Surrogate-model predictions

When Ta-ended TaN(0001) (ε-TaN type) with a Pb(001) overlayer is calculated with ML-predicted r2SCAN+rVV10 (remark: this method has passed no lab check, and failed one on pairs that react), the work of separation is 3 J/m². We ran ML-predicted r2SCAN+rVV10 on the orthorhombic YSi(001)/orthorhombic Cu3Sn(100) interface and found that its work of separation is 2 J/m². We ran ML-predicted r2SCAN+rVV10 on Pm-3m LaSn3(100) on Im-3m Li(110) and found that its work of separation is 1.6 J/m². We ran ML-predicted r2SCAN+rVV10 on the rhombohedral Al2O3(0001)/trigonal SrZn2P2(0001) interface and found that its work of separation is 1.1 J/m². When the hexagonal BaAg5(10-10)/orthorhombic Nb3B4(001) interface is calculated with ML-predicted r2SCAN+rVV10, the work of separation is 2.7 J/m². We ran ML-predicted r2SCAN+rVV10 on rhombohedral perovskite-type LaAlO3(11−20) with an Al(111) overlayer (remark: this method failed a lab check: a work of adhesion's change between two substrates) and found that its work of separation is 1.2 J/m². We ran ML-predicted r2SCAN+rVV10 on the cubic Ir3Ge7(110)/hexagonal Ti(10-10) interface and found that its work of separation is 4.1 J/m². When the hexagonal Hf(10-11)/orthorhombic La3TaO7(001) interface is calculated with ML-predicted r2SCAN+rVV10 (remark: this method failed a lab check: work of separation), the work of separation is 2.3 J/m². We ran ML-predicted r2SCAN+rVV10 on the fcc Cu(110)/rhombohedral Bi4Te3(10-11) interface (remark: this method failed a lab check: work of separation) and found that its work of separation is 1.7 J/m². We ran ML-predicted r2SCAN+rVV10 on the cubic Ca(110)/C15 YRh2(100) interface and found that its work of separation is 2.4 J/m². When the cubic Sc3InN(100)/α-Pt2Si(100) interface is calculated with ML-predicted r2SCAN+rVV10, the work of separation is 3.3 J/m². We ran ML-predicted r2SCAN+rVV10 on TiN(001) on LiYF4(101) (scheelite structure) (remark: this method failed a lab check: a work of adhesion's change between two substrates) and found that its work of separation is 0.6 J/m².